Surrogate-model predictions

Formula, Symmetry, System, Functional, Result
InGaZnO4, P2/m, "Na on Ga's site next to O on In's site, an ordered alloy", ML-estimated HSE06, pair binding energy for Fermi level in the middle of the gap (energy cost of separating the pair) 1.49 eV
α-Al2O3, R-3c, P–Sn defect pair (P_{Al}–Sn_{Al}), ML-HSE06, pair binding energy for neutral pair from neutral constituents (energy cost of separating the pair) 0.92 eV